A fitted model's guesses for materials that may not exist (not first-principles results):

| Crystal | Symmetry | Case | Theory | Remark | Result |
|---|---|---|---|---|---|
| AgAu₃Ca₃ (100) | Imm2, #44 | - | ML-r2SCAN meta-GGA | - | r2SCAN-calculated sulfur adsorption energy ΔE_S -2.33 eV |
| Sr(111) deposited on LiAlO₂(100) | - | - | ML-r2SCAN+rVV10 with HSE06 band edges | - | electron barrier height 0.87 eV |
| BaInLaO₆Si (311) | F-43m, #216 | - | ML-r2SCAN meta-GGA | - | E_vac − E_VBM 5.09 eV |
| AcGaO3 | Pm-3m | - | ML-r2SCAN meta-GGA | without LO-TO splitting | highest optical phonon frequency at Γ 603 cm⁻¹ |
| Sb₃SnZn₂ | Cc, #9 | - | ML-r2SCAN+rVV10 | - | predicted band gap 0.00 eV |
| NbO₈P₂Rb | P2₁/c, #14 | - | ML-r2SCAN meta-GGA | - | predicted band gap 3.79 eV |
| melt-quenched amorphous (Ta₂O₅)₀.₃₄₅(TiO₂)₀.₃₃₈(SiO₂)₀.₂₅₄(Nb₂O₅)₀.₀₆₃ | - | - | ML-r2SCAN meta-GGA | a learned potential made the glass | ε(0) 16.4 |
| Ti(0001) deposited on MgGa₂O₄(001) | - | - | ML-r2SCAN+rVV10 | this method failed a lab check | interfacial work of separation 2.60 J/m² |
| ScIn5O4 | P4/nmm | neutral O vacancy, O-rich | ML-r2SCAN meta-GGA | - | formation energy 4.47 eV |
| podlesnoite (BaC₂Ca₂F₂O₆) | - | Y replacing Ba, at the chemical potential limit most favorable to the defect | ML-r2SCAN with HSE06 band edges | further charges may be stable | ΔHf (EF = E_VBM + Eg/2) 1.23 eV |
| Se₄TaTi | C2/m, #12 | - | ML-r2SCAN meta-GGA | - | mean linear CTE at 300 K 16.7 ppm/K |
| TiN(001) on LaB6(111) (calcium hexaboride structure) | - | - | ML-r2SCAN+rVV10 | this method failed a lab check | interfacial work of separation 1.20 J/m² |
| melt-quenched amorphous SnO₂–ZrO₂ (81 mol% SnO₂, 19 mol% ZrO₂) | - | - | ML-r2SCAN+rVV10 | a learned potential made the glass | formation energy E_f -2.09 eV atom⁻¹ |
| Au₄Cu₂Ga₉Sc₉Ti₃ | P4mm, #99 | - | ML-r2SCAN meta-GGA | without LO-TO splitting | highest optical phonon frequency at Γ 290 cm⁻¹ |
| SSe₄Zn₅ | I-4m2, #119 | - | ML-HSE06 hybrid DFT | - | ion-clamped dielectric constant 5.88 |
| InAs₁₋ₓPₓ (x = 0.4375)/GaAs₁₋ₓSbₓ (x = 0.5625) heterostructure, (001) orientation, at the in-plane lattice constant of GaAs | - | - | ML-HSE06 + SOC | this method failed a lab check | conduction band offset Ec(GaAs₀.₄₃₇₅Sb₀.₅₆₂₅) − Ec(InAs₀.₅₆₂₅P₀.₄₃₇₅) 0.58 eV |